Estimated by a model fitted to DFT

Q: What does estimated r2SCAN+rVV10 give for Pm-3m PrMg(110) on P-31m Ta2N(10-10)?
A: The work of separation is 2.8 J/m².